Estimates, from a fitted model

For each compound: ML-estimated enthalpy of formation ΔH_f [eV/atom]; ML-estimated volume per atom [Å^3]; ML-estimated highest phonon frequency ω_max [cm⁻¹]; ML-estimated bulk modulus B [gigapascals]; ML-estimated modulus of elasticity [gigapascals]
YbPd2 | -0.8, 17.73, 206, 133, 110
Ga₂O₅ | -1.5, 11.26, 969, 109, 140
Ti0.8Zr0.2C0.961 | -1.0, 11.10, 672, 233, 430
FeCeO₃ | -2.9, 11.97, 616, 166, 190
AuClF₆ (P2₁/c, #14) | -0.9, 15.74, 765, 12.5, 18
Nb₂C | -0.60, 13.89, 642, 236, 290
Si₅V₂ (P4/mbm, #127) | -0.35, 13.06, 458, 161, 320
YbFe | -0.05, 21.3, 202, 54, 66
NbZnCrGaO₈ | -2.2, 12.68, 966, 99, 110
Ag₃AsO₃ (R3c, #161) | -0.72, 14.86, 673, 45.5, 32
Pm-3m MnRu | -0.10, 13.45, 203, 192, 260
Mn₂Cd₃S₅ | -0.8, 23.0, 310, 57, 50
ScF2 | -3.7, 12.57, 450, 87, 110
K₂CsMoBrCl₈ | -1.6, 29.5, 389, 13.4, 16
Cs₇Ga₁₃ | -0.24, 31.0, 226, 26.5, 37
TiPtPbO₄ | -1.9, 13.59, 749, 82, 90
Co11Si2 | -0.18, 11.03, 342, 196, 220
Mg(PO₃)₂ | -2.7, 11.58, 1255, 76, 120
ScO₂ | -3.3, 10.66, 855, 197, 230
K₂MnCdCr₂Se₆ | -0.9, 25.4, 287, 35.9, 44
Sc₂Gd | -0.13, 27.3, 197, 49.4, 70
Li₂FeGeSe₄ | -0.78, 22.9, 348, 39.3, 42
K₂Ti₄O₉ | -3.1, 13.17, 904, 113, 150
IrAgO₂ | -0.55, 13.03, 643, 169, 110
Fe₂.₆₆Cr₀.₃₄O₄ | -1.8, 10.28, 672, 186, 170
Hf4Sn | -0.35, 21.7, 176, 119, 140
I4/mmm S5Pt4 | -0.38, 18.04, 386, 98, 110
Ga₃Ag₂ | -0.03, 17.90, 195, 77, 58
TlCuO₂ | -0.76, 14.97, 610, 64, 55
HgS2 | -0.17, 22.1, 451, 46.2, 50
KH₂O | -1.1, 13.14, 2851, 17.8, 28
BiMg | -0.27, 29.1, 188, 35.3, 40